Estimated by a model fitted to DFT

{"compound": "film of ZrTe2(0001) [P-3m1] on LaOF(101) [P4/nmm]", "method": "surrogate r2SCAN+rVV10", "remark": "this method failed a lab check: work of separation", "ideal work of separation [J m-2]": 0.4}
{"compound": "film of Li(110) [Im-3m] on Ca2V2O7(100) [P-1]", "method": "surrogate r2SCAN+rVV10", "remark": "this method failed a lab check: work of separation", "ideal work of separation [J m-2]": 1.7}
{"compound": "film of ScNi2(111) [Fd-3m] on V6C5(0001) [P3112]", "method": "surrogate r2SCAN+rVV10", "ideal work of separation [J m-2]": 5}
{"compound": "film of Mo3Si(111) [Pm-3n] on MgCl2(0001) [P-3m1]", "method": "surrogate r2SCAN+rVV10", "remark": "this method failed a lab check: work of separation", "ideal work of separation [J m-2]": 0.6}
{"compound": "film of ThP(100) [Fm-3m] on V3B4(001) [Immm]", "method": "surrogate r2SCAN+rVV10", "ideal work of separation [J m-2]": 3.5}
{"compound": "film of NiSi(001) [Pnma] on ZnTe(110) [F-43m]", "method": "surrogate r2SCAN+rVV10", "remark": "this method failed a lab check: work of separation", "ideal work of separation [J m-2]": 0.9}
{"compound": "film of Co2FeSi(111) [Fm-3m] on Pt(100) [Fm-3m]", "method": "surrogate r2SCAN+rVV10", "ideal work of separation [J m-2]": 5.5}
{"compound": "I4/mmm Mn2Au(001) on C2/m HgCdO2(100)", "method": "surrogate r2SCAN+rVV10", "remark": "this method failed a lab check: work of separation", "ideal work of separation [J m-2]": 3.1}
{"compound": "film of Hf3Te2(001) [I4/mmm] on TiAl(101) [P4/mmm]", "method": "surrogate r2SCAN+rVV10", "ideal work of separation [J m-2]": 1}
{"compound": "Fm-3m KI(100) on Fm-3m SrS(100)", "method": "surrogate r2SCAN+rVV10", "ideal work of separation [J m-2]": 0.2}
{"compound": "film of Pt3Sn(111) on HfSi2(101)", "method": "surrogate r2SCAN+rVV10", "remark": "this method has passed no lab check, and failed one on pairs that react", "ideal work of separation [J m-2]": 3.3}
{"compound": "film of KAlF4(001) [P4/mbm] on LiNbO2(0001) [P63/mmc]", "method": "surrogate r2SCAN+rVV10", "ideal work of separation [J m-2]": 1.1}